Q: What does ML-r2SCAN give for B10Ba5Bi2H55P3 (P2/m, #10)?
A: The mean electron effective mass is 1.54 electron masses.

Task: estimate the ML-HSE06 with spin-orbit coupling where it matters, over all directions result for AsGeInSe3Si (R3m, #160).
Answer: mean electron effective mass 0.31 electron masses